## MnFe14Si2C [P4mm, tetragonal]
ML-DFT (r2SCAN) results
ΔH_f: -0.05 eV atom⁻¹

## Li4Bi2O [Cmcm, orthorhombic]
ML-r2SCAN+rVV10 results
ΔH_f: -1.03 eV atom⁻¹

## YAl3C3 [P6_3/mmc, hexagonal]
ML-hybrid DFT (HSE06) results
high-frequency dielectric constant ε_∞: 9.4

## SrZnAl2S5 [C2/m], Ga on Al's site
ML-hybrid DFT (HSE06) results
remark: further charges may be stable
(+1/0) defect level above the top of the valence band: 0.17 eV

## NaGeBSe2S2 [P-1, triclinic]
ML-r2SCAN+rVV10 results
compression modulus: 24.4 GPa

## Sn8H4K2O4 [P2_1/c, monoclinic]
ML-hybrid DFT (HSE06) results
estimated E_g: 0.84 eV

## ordered Hf1.5Zr4.5Ga2Pd [Cm, monoclinic]
ML-DFT (r2SCAN) results
plasma energy: 2.22 eV

## ZnMnCoF6 [P-31c]
ML-r2SCAN+U results
remark: without LO-TO splitting
top zone-centre optical mode: 485 cm-1